# Machine-learning estimates

Within ML-r²SCAN, the NiGe/InGaAs2(001) interface is found to have a specific interfacial energy of 1.09 J m⁻².

Within ML-r²SCAN, NiCdMgCa4S7 (space group R3m, No. 160) is found to have an E_f of -1.76 eV/atom.

Within ML-r2SCAN+rVV10, the (102) surface of InCs2AsTe (space group Pbcm, No. 57) (from the bulk band edges) is found to have a VBM depth below vacuum of 3.27 eV.

Within an ML model of a dielectric-dependent hybrid + SOC, a β-Al1.5In0.25Ga0.25O3/β-AlInxGa1−xO3 (x = 0.5) heterostructure, coherently strained to (010)-oriented β-Al0.25Ga1.75O3 (remark: this method failed a lab check) is found to have a conduction-band edge of the second layer above that of the first layer of -0.98 eV.

Within ML-HSE06 + SOC, a Si1−xGex (x = 0.25)/Ge1−xSnx (x = 0.09375) heterostructure, coherently strained to (001)-oriented Zn0.5625Mg0.4375S0.625Se0.375 (remark: this method failed a lab check) is found to have a conduction-band edge of the second layer above that of the first layer of 0.32 eV.

Within ML-r2SCAN with HSE06 band edges, S_N in YSc2N3 (yttrium scandium nitride) (space group P-3m1, No. 164) (in the growth limit that most favours this defect) (remark: further charges may be stable) is found to have a defect formation energy at mid-gap of 0.50 eV.

The (100) surface of Mg2PN3 (space group Cmc21, No. 36) was studied in ML-r2SCAN+rVV10, where its VBM depth below vacuum equals 3.89 eV.

The (10-10) surface of Sc-W-Sn compound Sc3W2Sn3 (space group P63/mcm, No. 193) was studied in ML-r²SCAN, where its surface energy σ equals 1.30 J m⁻².

P63mc AlN(11-20) on P4/nmm LaOBr(001), fit 2 was studied in ML-r2SCAN+rVV10 with HSE06 band edges, where its valence-band edge of the film above that of the substrate equals 1.32 eV.

Within ML-r2SCAN+rVV10, amorphous aluminum germanium oxide (Ge/(Al+Ge) = 0.26) (remark: a learned potential made the glass) is found to have a formation energy of -2.78 eV/atom.

Within ML-r2SCAN with HSE06's shift, amorphous silicon zinc gallium tungsten oxide (Zn/(Si+Zn+Ga+W) = 0.21, Ga/(Si+Zn+Ga+W) = 0.16, W/(Si+Zn+Ga+W) = 0.11) (remark: a learned potential made the glass; this method failed a lab check) is found to have a predicted Tauc band gap of 4.71 eV.

cubic RuSi(100) grown on tetragonal AlInP2(100) [zincblende (110)] was studied in ML-r2SCAN+rVV10 with HSE06 band edges, where its valence-band edge of the film above that of the substrate equals 0.75 eV.